Estimates for ideal, clean interfaces

PdCoO2(01-12) (R-3m)/SiB3(010) (Imma); ML-predicted r2SCAN+rVV10 (remark: this method failed a lab check: work of separation); work of separation: 2.34 J/m²